Task: estimate the ML-r2SCAN meta-GGA result for RbNa$_{2}$BN$_{2}$ in No. 139 (at 300 K).
Answer: median free path (heat carriers) 6.2 nm

Task: estimate the ML-r2SCAN+U result for Sr$_{2}$FeAsO$_{6}$ in No. 146.
Answer: Young's modulus 180 GPa

Q: What does ML-DFT (PBEsol) give for Y$_{3}$Zr$_{7}$Ir$_{4}$ in No. 12?
A: The volume is 21.6 Å³ per atom.

Task: estimate the ML-r2SCAN+rVV10 result for AgHgSBr in No. 51.
Answer: distance to the next conduction band 0.75 eV

Q: What does ML-r2SCAN+U give for ordered Sr$_{0.5}$Ca$_{0.5}$Ga$_{3}$O$_{5}$ in No. 2 (at 300 K)?
A: The lattice thermal conductivity is 2.27 W/(m K).

Q: What does ML-r2SCAN meta-GGA give for NaErMo$_{2}$O$_{8}$ in No. 82?
A: The electron mass (in the ab plane) is 1.55 m_e.

Task: estimate the ML-r2SCAN+rVV10 result for W (110)/Ti$_{2}$N (101) (anti-rutile type) (remark: this method failed a lab check).
Answer: contact angle 92 degrees

Task: estimate the ML-r2SCAN meta-GGA result for TlCd$_{2}$F$_{5}$ in No. 63.
Answer: electron mass (along c) 0.79 m_e